Values estimated by a neural network for known or invented materials (not calculations)

With ML-r2SCAN and r2SCAN+rVV10, we obtain for Zn₂Sr₅Ba₅Te₁₂ (space group P2₁, #4) a total (electronic + ionic) dielectric constant of 12.4.
Calculations on the TaN(110)/monolayer MoSSe (S side down) contact with ML-r2SCAN+rVV10 with HSE06 band edges (remark: this method failed a lab check) yield a Schottky barrier Φ_n of 0.52 eV.
With ML-r2SCAN and r2SCAN+rVV10, we obtain for AlGaCs₂Te₄ (space group C2/c, #15) a total (electronic + ionic) dielectric constant of 9.0.
With ML-r2SCAN meta-GGA, we obtain for Pu₂Sc₅Te₃Pd₅O₃₀ (space group C2/m, #12) an enthalpy of formation of -2.03 eV per atom.